Properties predicted by machine learning.

According to ML-r2SCAN with HSE06 band edges, a chlorine-on-oxygen substitution (Cl_O) in NaCu3MoO6 in I4/mmm, no. 139 (in the growth environment that most promotes this defect) (remark: further charges may be stable) has a formation energy with Fermi level at valence band top (charge -1) of 3.8 eV.
According to ML-r2SCAN+rVV10 with HSE06 band edges, a nitrogen-on-sulfur substitution (N_S) in LaTiSbS6 in Pmc21, no. 26 (in the growth environment that most promotes this defect) (remark: further charges may be stable) has a formation energy with Fermi level at valence band top (charge -1) of 3.3 eV.
At the ML-r2SCAN+rVV10 with HSE06 band edges level, a silicon-on-copper substitution (Si_Cu) in La2CuInSe4 in Cmcm, no. 63 (in the growth environment that most promotes this defect) (remark: further charges may be stable) shows a formation energy with Fermi level at valence band top (charge -1) of 3.6 eV.
According to ML-r2SCAN with HSE06 band edges, a carbon-on-nitrogen substitution (C_N) in Li4Ca2MgSi2N6 in C2/m, no. 12 (in the growth environment that most promotes this defect) (remark: further charges may be stable) has a formation energy with Fermi level at valence band top (charge -1) of 3.3 eV.
At the ML-r2SCAN with HSE06 band edges level, an actinium-on-gallium antisite defect (Ac_Ga) in Ac3GaO6 in Cmc21, no. 36 (in the growth environment that most promotes this defect) (remark: further charges may be stable) shows a formation energy with Fermi level at valence band top (charge -1) of 6.0 eV.
According to ML-r2SCAN with HSE06 band edges, a sulfur-on-lanthanum substitution (S_La) in SrLaGa3O7 in Cmm2, no. 35 (in the growth environment that most promotes this defect) (remark: further charges may be stable) has a formation energy with Fermi level at valence band top (charge -1) of 5.7 eV.
According to ML-r2SCAN with HSE06 band edges, a carbon-on-arsenic substitution (C_As) in Ca3Ge2As4 in P21/c, no. 14 (in the growth environment that most promotes this defect) (remark: further charges may be stable) has a formation energy with Fermi level at valence band top (charge -1) of 3.0 eV.
At the ML-r2SCAN with HSE06 band edges level, the oxygen self-interstitial (O_i) in SrP2O6 in C2/c, no. 15 (in the growth environment that most promotes this defect) (remark: further charges may be stable) shows a formation energy with Fermi level at valence band top (charge -1) of 6.1 eV.